Machine-learning estimates, not calculations

Calculations on a vacancy of Zr next to interstitial Ni in monoclinic ZrO2 with surrogate HSE06 yield a complex binding energy for total charge -4 of 1.8 eV.
Calculations on Fe at a Sr site next to Li on the Ti site in tetragonal SrTiO3 with surrogate HSE06 yield a pair binding energy (Fe_Sr(+1) + Li_Ti(-1) + h⁺ → Fe_Sr–Li_Ti(+1)) of 0.54 eV.